Task: estimate the ML-r2SCAN+rVV10 result for a Ba2Bi2O5(010) slab in Pbam, #55.
Answer: ionization energy 4.33 eV

Q: What does ML-RPBE give for the (100) surface of LiSr3Pd in Pnma?
A: The adsorption energy of CO by RPBE is -0.90 eV.

Task: estimate the ML-r2SCAN+rVV10 result for the (0001) surface of NaCu3Te2 in R-3m (from the bulk band edges).
Answer: ionization energy 2.83 eV

Task: estimate the ML-r2SCAN meta-GGA result for amorphous Te26.7Mg9.9O63.4 (remark: a learned potential made the glass).
Answer: formation energy -1.74 eV/atom

Q: What does ML-r2SCAN with HSE06 band edges give for Zr5Si3 on a 6H-SiC(0001) substrate (remark: this method failed a lab check)?
A: The electron barrier is 0.78 eV.

Q: What does ML-r2SCAN+U give for Mn/Si site exchange in MnSiO3 in Pbcn, #60 (charge: 0)?
A: The energy to exchange two nearby atoms is 2.45 eV.

Q: What does ML-r2SCAN+rVV10 give for amorphous Si84B10La6 oxynitride with 31% N (remark: a learned potential made the glass)?
A: The formation energy is -2.31 eV/atom.

Q: What does ML-r2SCAN with HSE06 band edges give for a substitutional phosphorus impurity at the silicon site (P_Si) in La4Si2O7Se3 in I41/amd, #141 (optimal growth conditions for forming the defect) (remark: further charges may be stable)?
A: The formation energy with Fermi level in mid gap is 0.85 eV.

Q: What does ML-r2SCAN meta-GGA give for SrSn8Ge2Au5 in P-3m1, #164?
A: The estimated band gap is 0.00 eV.

Task: estimate the ML-r2SCAN meta-GGA result for Al3O3N in Pnma, #62 (remark: without LO-TO splitting).
Answer: top optical phonon 903 cm-1

Q: What does ML-r2SCAN+rVV10 with HSE06 band edges give for Pnnm Zr2Se(100) on I-43d Bi4Ge3O12(100) (remark: this method failed a lab check)?
A: The electron barrier is 1.45 eV.

Q: What does ML-r2SCAN with HSE06's shift give for amorphous Ta75Mo25 oxynitride with 41% N (remark: a learned potential made the glass; this method failed a lab check)?
A: The estimated Tauc gap is 3.16 eV.

Task: estimate the ML model of a learned potential result for amorphous germanium-silicon-arsenic-selenium-sulfur (16 at.% Ge, 28 at.% Si, 5 at.% As, 27 at.% Se and 24 at.% S).
Answer: density 3.04 g/cm³

Q: What does ML-r2SCAN meta-GGA give for Zn2AlPN4 in Pmn21, #31?
A: The energy of formation is -0.83 eV/atom.

Task: estimate the ML-r2SCAN+rVV10 result for Be3SiSb2Se2 in P-4m2, #115.
Answer: bulk modulus 72 GPa

Task: estimate the ML model of the study of a defect (r2SCAN+rVV10, against HSE06's band edges, with one trapped carrier's self-interaction removed) result for a substitutional antimony impurity at the tellurium site (Sb_Te) in CdBeTe2 in Pna21, #33 (remark: further charges may be stable).
Answer: defect's formation energy in mid-gap, under the growth that favours it 0.29 eV

Task: estimate the ML-r2SCAN meta-GGA result for cobalt-niobium-tungsten glass (46 at.% Co, 43 at.% Nb and 11 at.% W) (remark: a learned potential made the glass).
Answer: formation energy 0.14 eV/atom

Q: What does ML-r2SCAN meta-GGA give for KGeSbS3 in P3m1, #156?
A: The hole mass is 1.05 m_e.

Task: estimate the ML-r2SCAN meta-GGA result for a neutral vacant gallium site (Va_Ga) in YGa2Al in P4/mmm, #123 (under gallium-rich conditions).
Answer: defect formation energy 0.98 eV

Q: What does ML-r2SCAN meta-GGA give for SnPb3W2O6F8 in Cc (at 300 K)?
A: The isotopically pure lattice thermal conductivity is 0.78 W/(m K).

Q: What does ML-r2SCAN+rVV10 with HSE06 band edges give for ML WSe2/TaS2 (remark: this method failed a lab check)?
A: The electron barrier is 1.94 eV.

Task: estimate the ML-r2SCAN meta-GGA result for Mo/Sb site exchange in Mo3Sb2O14 in P-1, #2 (charge: 0).
Answer: energy to exchange two nearby atoms 1.58 eV

Task: estimate the ML-r2SCAN meta-GGA result for Cr2Rh3Cu in Pmmm, #47.
Answer: bulk modulus 196 GPa

Task: estimate the ML-r2SCAN+rVV10 result for a Ra6GeS5(010) slab in Cmcm, #63.
Answer: work function 1.86 eV

Task: estimate the ML-r2SCAN with HSE06's shift result for amorphous Al38.4Si5.2O32.7N23.7 (remark: a learned potential made the glass; this method failed a lab check).
Answer: estimated Tauc gap 4.55 eV

Q: What does an ML model of a dielectric-dependent hybrid + SOC give for the junction between CaSn0.25Zr0.75O3 and SrTiO3, coherently strained to (001)-oriented SrTiO3 (remark: this method failed a lab check)?
A: The hole barrier from the first layer into the second is -0.81 eV.

Task: estimate the ML-r2SCAN+rVV10 with HSE06 band edges result for a film of Al(110) on InSb(110) (remark: this method failed a lab check).
Answer: electron barrier -0.16 eV

Task: estimate the ML-r2SCAN meta-GGA result for a neutral vacant silicon site (Va_Si) in Al7Si in Fm-3m, #225 (under silicon-rich conditions).
Answer: defect formation energy 0.16 eV

Task: estimate the ML model of a learned potential result for amorphous La18.7Si16.3Mg3.2Ti1.6O46.3N13.8.
Answer: density 4.79 g/cm³

Q: What does ML-r2SCAN with hybrid band edges give for a GaN channel with a Ti2P2O9 dielectric (remark: a learned potential made the glass; this method failed a lab check)?
A: The electron barrier is 1.57 eV.

Q: What does ML-r2SCAN meta-GGA give for a neutral vacant selenium site (Va_Se) in Zn3BeSe4 in R3m, #160 (under selenium-rich conditions)?
A: The defect formation energy is 3.35 eV.

Q: What does ML-r2SCAN+rVV10 give for a ReSeTe(110) slab in C2/c, #15?
A: The ionization energy is 4.93 eV.